Output of a DFT surrogate for materials that may not exist.

Formula	Functional	Interface dipole potential step ΔV [eV]
Pm-3m YZn(100) on Pca21 PtGeSe(010)	ML-r²SCAN+rVV10	-2.2
Ge2As2Te5(0001) [P-3m1] on a CaF2(110) [Fm-3m] substrate	ML-r²SCAN+rVV10	0.2
Cu(100) [Fm-3m] on a LaSF(001) [P4/nmm] substrate	ML-r²SCAN+rVV10	0.1
Cu3TaSe4(110) [P-43m] on a C(110) [Fd-3m] substrate	ML-r²SCAN+rVV10	-0.9
P-3m1 MgI2(0001) on I-4 Cu2ZnSnS4(001), fit 2	ML-r²SCAN+rVV10	-0.7
Hf3Te2(001) [I4/mmm] on a RbHoSe2(10-14) [R-3m] substrate	ML-r²SCAN+rVV10	0.1
P-6m2 WC(10-10) on P-43m Cu3VSe4(110), fit 2	ML-r²SCAN+rVV10	0.9
PdAs2(100) [Pa-3] on a CdTe(110) [F-43m] substrate	ML-r²SCAN+rVV10	0.4
CaHBr(001) [P4/nmm] on a Ba3SiO5(001) [I4/mcm] substrate, fit 2	ML-r²SCAN+rVV10	1.6
R-3m NaTlO2(10-14) on P4/ncc Zn3SiO5(101)	ML-r²SCAN+rVV10	-1.5
MoB2(01-12) [R-3m] on a Cu2ZnSnS4(100) [I-4] substrate	ML-r²SCAN+rVV10	-0.7
PtSn(10-10) [P63/mmc] on a SnO2(100) [P42/mnm] substrate	ML-r²SCAN+rVV10	-1.6
Cu(111) [Fm-3m] on a BaSe(100) [Fm-3m] substrate	ML-r²SCAN+rVV10	2.3
Hf(10-11) [P63/mmc] on a CuInS2(101) [I-42d] substrate	ML-r²SCAN+rVV10	-0.9
Rh2S3(100) [Pbcn] on a BaSnO3(100) [Pm-3m] substrate, fit 2	ML-r²SCAN+rVV10	0.4
ZrRu(110) [Pm-3m] on a BeSe(110) [F-43m] substrate	ML-r²SCAN+rVV10	0.1
PdTe(10-10) [P63/mmc] on a MgPSe3(0001) [R-3] substrate	ML-r²SCAN+rVV10	0.1
Ta2N(0001) [P-31m] on a Si3N4(10-10) [P63/m] substrate	ML-r²SCAN+rVV10	-0.4
CaNb2O6(100) [Pbcn] on a HfO2(010) [Pbca] substrate	ML-r²SCAN+rVV10	-3.4
Co2MnAl(111) [Fm-3m] on a PtS(100) [P42/mmc] substrate	ML-r²SCAN+rVV10	-1.0
GeSe(100) [Pnma] on a ZnO(10-10) [P63mc] substrate, fit 4	ML-r²SCAN+rVV10	-0.2
Fe3Si(111) [Fm-3m] on a SnSb2Te4(0001) [R-3m] substrate	ML-r²SCAN+rVV10	-0.5
Pm-3m YB6(110) on F-43m BeS(110)	ML-r²SCAN+rVV10	0.3
Ta2C(0001) [P-3m1] on a SiO2(101) [P41212] substrate	ML-r²SCAN+rVV10	-1.4
K2Te(111) [Fm-3m] on a Ca3Ti2O7(001) [I4/mmm] substrate	ML-r²SCAN+rVV10	-0.4
BeS(110) [F-43m] on an In4Se3(100) [Pnnm] substrate	ML-r²SCAN+rVV10	0.1
Pm-3m MgAg(111) on Pnma CaSnO3(001)	ML-r²SCAN+rVV10	-0.3
Pnma Sr2Si(100) on F-43m GaN(100)	ML-r²SCAN+rVV10	-3.8
La2O3(0001) [P-3m1] on a SnO2(100) [P42/mnm] substrate, fit 3	ML-r²SCAN+rVV10	-1.8
Rb2Se3(110) [Cmc21] on an Al2O3(11-23) [R-3c] substrate	ML-r²SCAN+rVV10	-1.1
Pnma BaCO3(100) on P4/nmm SmSF(001)	ML-r²SCAN+rVV10	-1.3
BaZnOS(110) [Cmcm] on a Li2PdO2(011) [Immm] substrate	ML-r²SCAN+rVV10	1.0